# Learned estimates of DFT results for possibly hypothetical materials (not calculations)

ML-HSE06 + spin-orbit coupling gives the InSb0.125As0.875–Mg0.25Cd0.75S heterointerface, (001) orientation, at the in-plane lattice constant of InP (remark: this method failed a lab check) a valence band lineup (InAs0.875Sb0.125 measured from Cd0.75Mg0.25S) of 1.84 eV.
ML-r2SCAN predicts that silicon dissolved at low concentration in Ag (P6_3/mmc, #194) has an E_sol relative to the pure solute element of 0.79 eV.
ML-r2SCAN predicts that a film of TiNi2Ga on Ge(100) has a specific interfacial energy of 0.73 J/m2.
ML-r2SCAN+rVV10 predicts that bilayer Cd(OH)2 (remark: this method failed a lab check) has a work of separation W_sep of 0.549 J/m2.
ML-r2SCAN+rVV10 gives PaU3CoRe (P3m1, #156) a shear modulus of 68 GPa.
ML-r2SCAN gives niobium dissolved at low concentration in Sr (P6_3/mmc, #194) an E_sol relative to the pure solute element of 1.87 eV.
ML-HSE06 predicts that TlInF6 (P2/c, #13) has an estimated band gap of 4.33 eV.
ML-r2SCAN+rVV10 predicts that C6H16I2N2Ni (C2/c, #15) has a hole mass of 8.8 m_e.
ML-r2SCAN predicts that SrPdIn5 (P4/mmm, #123) has a plasma energy of 5.57 eV.
ML-r2SCAN+rVV10 gives C20H24Cd2Cl4N2O4 (P-1, #2) a shear modulus of 6.2 GPa.
ML-r2SCAN+rVV10 gives TlCu(CO3)(OH) (P6_3/m, #176) (remark: without LO-TO splitting) an ω_max(Γ) of 3669 cm^-1.
ML-r2SCAN+rVV10 gives the Cd(0001)/monolayer phosphorene contact an ideal work of separation (unrelaxed) of 0.54 J/m2.
ML-r2SCAN+rVV10 predicts that Rb4ThZrCl12 (P2_1/c, #14) has a hole mass of 10.1 m_e.
ML-r2SCAN+rVV10 gives the (11-2) surface of CuMgBS3 (Cc) an E_surf of 0.58 J/m2.
ML-r2SCAN+rVV10 with HSE06 band edges predicts that a Zr5Si3(10-10) (P6_3/mcm)/HfSe3(101) (P2_1/m) stack (remark: this method failed a lab check) has an n-type Schottky barrier of 0.36 eV.
ML-HSE06 predicts that the (001) surface of Sr4V2O9 (P2_1/c, #14) (from the bulk band edges) has an ionization potential (IP) of 5.43 eV.